Estimated by a model fitted to DFT

Au_{i} diffusion in anatase titanium dioxide (-1 charge state) was studied in ML-estimated r2SCAN, where its migration barrier equals 1.04 eV.
Zr_{i} diffusion in zinc-blende boron arsenide (+1 charge state) was studied in surrogate r2SCAN, where its migration barrier equals 2.99 eV.